Predictions of a model fitted to DFT for materials that may not exist (not calculations):

CeMn2Si [R3m] was studied in ML-DFT-r2SCAN, where its volume per atom equals 18.5 Å³ per atom.

Within ML-r2SCAN+U, As1 O4 Sn1 [P1, No. 1] is found to have a volume per atom of 14.5 Å³ per atom.